According to an ML model of a learned potential, glassy Ga–Te–Se (18 at.% Ga, 56 at.% Te and 26 at.% Se) has a density of 5.25 g/cm³.